These notes report only estimates from a machine-learned model of what the named methods would give, not calculations or measurements. Some random noise has been added.

The ML-predicted DFT-HSE06 functional places the association energy for neutral pair from neutral constituents (positive = bound) for C on P's site next to Sb on In's site in zinc-blende InP (F-43m) at 1.7 eV.
We consider HfO2(110) (polar orthorhombic hafnia type) covered first with carbon at an areal density of 13.7 nm^-2 and then with Ir(111) (remark: not checked against measurements), for which the ML-predicted DFT-r2SCAN film-substrate work of separation (including relaxation, with the impurity remaining on the surface where it is more stable) is 1.0 J/m².
The table lists the ML-predicted DFT-HSE06 complex binding energy for neutral defects (positive = bound) for a calcium-for-lanthanum substitution next to a lanthanum-site vacancy in hexagonal La2O3 as about -0.4 eV.
Within ML-predicted DFT-r2SCAN, the interface segregation energy (referenced to the dopant inside the semiconductor, negative if the best interface site attracts it) for the SrGe (relaxed from COD 2311053)/Si(110) interface with bismuth on the Si sublattice (remark: an idealized interface) comes to -1.7 eV.
As for Pt(001) on matlockite-structured BiOCl(001) with manganese at a dose of 6.6e14 cm^-2 between them (remark: not checked against measurements), the relaxed separation energy per unit area with ML-predicted DFT-r2SCAN comes out at about 0.8 J/m².
Applied to Al(111) bonded to molybdenum disilicide-structured MoSi2(001) with a sheet density of 2.4e14 fluorine atoms per cm² in between (remark: not checked against measurements), ML-predicted DFT-r2SCAN gives the work of separation (relaxed separated slabs minus the joined interface, per unit area, with the impurity on its preferred side) as about 1.26 J/m².
Note that the ML-predicted DFT-r2SCAN interfacial dopant segregation energy for a substitutional silicon atom placed at the Ti2N-on-Ge(111) interface (remark: an idealized interface) is about 0.09 eV.
ML-predicted DFT-HSE06 predicts the complex binding energy (energy released on pairing) for neutral pair from neutral constituents for a pair made of ruthenium at a substitutional site and gallium at a substitutional site (RuSi–GaSi) in Si to be 0.6 eV.
In the case of Rh(001) on rhombohedral trifluoride-structured AlF3(10-10) with chlorine at an areal density of 13.3 nm^-2 trapped beneath the film (remark: not checked against measurements), the interfacial work of separation from ML-predicted DFT-r2SCAN is 0.0 J/m².
For the pairing energy (neutral pair from neutral constituents, > 0 is attractive) of the complex formed by yttrium on a lattice site and niobium in an interstitial position (Y_Si–Nb_i) in Si, ML-predicted DFT-HSE06 yields about 2.8 eV.
Checked the ML-predicted DFT-HSE06 interstitial-to-cluster binding energy for the complex formed when an extra ruthenium atom between lattice sites joins a dopant-vacancy complex of composition N3V in Si-I (remark: all defects neutral) and got about 2.0 eV.
For a film of Cu3Au(111) on rutile-structured IrO2(110) with 2.5e14 atoms/cm² of titanium at the interface (remark: this method has passed no lab check, and failed one on pairs that react), the work of separation (relaxed, with the impurity staying on whichever surface gives the lower energy) at the ML-predicted r2SCAN+rVV10 level of theory is 1.9 J/m².
If ML-predicted DFT-r2SCAN is used for beryllium at a site normally held by Si at an interface site in the NiGe/SiGe(110) stack (remark: an idealized interface), the resulting segregation energy (best interface site versus semiconductor bulk, negative values favour pile-up) is -1.14 eV.
Our ML-predicted DFT-r2SCAN estimate of the interfacial segregation energy (energy at the preferred interface site, taking the semiconductor interior as zero) for aluminum on the Si sublattice in the interfacial region of WB/Si(100) (remark: an idealized interface) is -1.3 eV.
